Estimated by a model fitted to DFT

crystal & method & work of separation W_sep [J/m²] \\
\hline
P4₂/mnm CrO₂(100)/Pnnm Pd₂B(101) junction & ML-r2SCAN+rVV10 & 1.45 \\